Machine-learning estimates, not calculations

Crystal & Symmetry & System & Functional & Remark & Result \\
\hline
θ-Al2O3 & C2/m & nearest-neighbour configuration of N occupying one O site and substitutional Ag on the Al site & ML-estimated HSE06 & shallow levels aren't counted & (+1/0) level measured from the valence band maximum 1.83 eV \\
cuprite Cu2O & - & nearest-neighbour pair of a single Cl atom replacing O and Ge on the Cu sublattice & ML-estimated HSE06 & shallow levels aren't counted & +2/0 charge-state transition energy above the VBM 0.4 eV \\
diamond-cubic Ge & - & Te on a lattice site next to a vanadium interstitial & surrogate hybrid DFT (HSE06) & shallow levels aren't counted & transition level above valence band (+2/+1) 0.38 eV \\
bulk 2H-WS2 & - & Y on W's site next to interstitial H & ML-predicted HSE06 & shallow levels aren't counted & ε(0/-1) referenced to the valence band edge 0.28 eV \\
α-quartz SiO2 & P3221 & B occupying one Si site next to one Sr atom in place of a host Si atom & ML-HSE06 & shallow levels aren't counted & ε(+2/+1) − E_V 0.15 eV \\
anatase TiO2 & - & substitutional Fe on the Ti site paired with interstitial Ni at nearest-neighbour distance & estimated HSE06 & shallow levels aren't counted & +2/+1 thermodynamic level (from VBM) 1.26 eV \\
rutile GeO2 & P42/mnm & complex of N at an interstitial site and Mg occupying one Ge site at nearest-neighbour separation & ML-HSE06 & shallow levels aren't counted & -2/-3 ionization level above the VBM 3.71 eV \\
4H-SiC & - & nearest-neighbour configuration of the In-on-Si substitution and a vacancy left by a missing Si atom & estimated HSE06 & shallow levels aren't counted & transition level above valence band (-2/-3) 2.67 eV \\
monoclinic HfO2 & P21/c & Al_Hf substitution next to selenium replacing an oxygen atom & ML-estimated HSE06 & shallow levels aren't counted & transition level above valence band (+7/+5) 0.54 eV \\
HfSiO4 & I41/amd & beryllium interstitial next to an extra, interstitial oxygen atom & estimated HSE06 & shallow levels aren't counted & position of the 0/-2 level above the VBM 5.99 eV \\
bixbyite Sc2O3 & - & Ga replacing a Sc atom beside C at a Sc site & ML-estimated HSE06 & shallow levels aren't counted & E(+2/+1) − E_VBM 0.69 eV \\
rock-salt MgO & - & Ga on the Mg sublattice directly beside a single Ge atom replacing Mg & surrogate HSE06 & shallow levels aren't counted & ε(+1/-1) referenced to the valence band edge 5.45 eV \\
α-GaN & - & P_Ga-W_Ga pair & ML-predicted HSE06 & shallow levels aren't counted & ε(+5/+4) − E_V 0.46 eV \\
monoclinic ZrO2 & - & first-neighbour pair formed by the La_Zr substitutional defect and Co at an interstitial site & ML-estimated HSE06 & shallow levels aren't counted & thermodynamic charge transition level (+1/0) from the valence band 2.85 eV \\
wurtzite AlN & P63mc & aluminum replacing a nitrogen atom paired with a germanium atom occupying an aluminum site & estimated HSE06 & shallow levels aren't counted & thermodynamic 0/-1 level above the valence band 3.99 eV \\
A-type La2O3 & - & Ca_La-K_La pair & ML-HSE06 & shallow levels aren't counted & 0/-1 ionization level above the VBM 0.87 eV \\
zinc-blende GaSb & - & Ga on Sb's site next to Ti on Ga's site & estimated HSE06 & shallow levels aren't counted & energy of the 0/-1 transition above the valence band top 0.03 eV \\
bixbyite In2O3 & - & first-neighbour pair formed by I at a site normally held by O and the Cl interstitial & ML-predicted HSE06 & shallow levels aren't counted & +4/+2 ionization level above the VBM 0.27 eV \\
HfZrO4 & Pc & B_Zr-Se_O complex, an ordered alloy & ML-estimated HSE06 & shallow levels aren't counted & transition level above valence band (+3/+1) 1.8 eV \\
zinc-blende GaAs & F-43m & Se in place of one As atom paired with a missing Ga atom & ML-predicted HSE06 & shallow levels aren't counted & ε(-1/-2) − E_V 0.45 eV \\
cubic carbon (C) & Fd$\bar{3}$m & substitutional vanadium next to substitutional Si & ML-predicted HSE06 & shallow levels aren't counted & transition level above valence band (0/-1) 3.92 eV \\
diamond cubic Si & Fd-3m & Sc_Si-O_i complex & estimated HSE06 & shallow levels aren't counted & thermodynamic charge transition level (0/-1) from the valence band 0.61 eV \\
zinc-blende ZnS & - & first-neighbour pair formed by Ga at a site normally held by Zn and one Sb atom in place of a host Zn atom & ML-HSE06 & shallow levels aren't counted & transition level above valence band (+2/+1) 2.04 eV \\
sphalerite ZnTe & - & Be_Zn-P_Zn pair & ML-predicted HSE06 & shallow levels aren't counted & ε(+1/-1) referenced to the valence band edge 1.23 eV \\
bixbyite Y2O3 & - & single In atom replacing Y adjacent to Mn at a site normally held by Y & ML-HSE06 & shallow levels aren't counted & ε(-1/-2) − E_V 5.21 eV \\
beta-Ga2O3 & C2/m & substitutional carbon on the gallium sublattice next to an Y_Ga substitution & ML-HSE06 & shallow levels aren't counted & location of ε(+2/+1) above the valence band edge 0.48 eV \\
wurtzite BeO & - & 1NN complex of a single Re atom replacing Be with the B-on-Be substitution & ML-estimated HSE06 & shallow levels aren't counted & ε(+1/0) above the valence band maximum 6.21 eV \\
rhombohedral LaAlO3 & - & niobium atom occupying an aluminum site next to a nitrogen atom at an interstitial site & estimated HSE06 & shallow levels aren't counted & location of ε(+5/+4) above the valence band edge 0.31 eV \\
wurtzite ZnO & - & substitutional Te on the O sublattice paired with a Te_O substitution & surrogate HSE06 & shallow levels aren't counted & E(+1/0) − E_VBM 0.93 eV \\
ZB indium phosphide & - & complex of O incorporated on the P sublattice and vanadium in an interstitial position & surrogate HSE06 hybrid DFT & shallow levels aren't counted & transition level above valence band (+2/+1) 0.69 eV \\